amorphous Ge26Se67S7 | ML-r2SCAN+rVV10 (remark: a learned potential made the glass) | formation energy -0.15 eV/atom
InAsP (P content 68.75%)/Zn$_{0.5}$Cd$_{0.3125}$Mg$_{0.1875}$Te heterojunction grown on InAs(110) | ML-HSE06 + SOC (remark: this method failed a lab check) | hole barrier from the first layer into the second -0.10 eV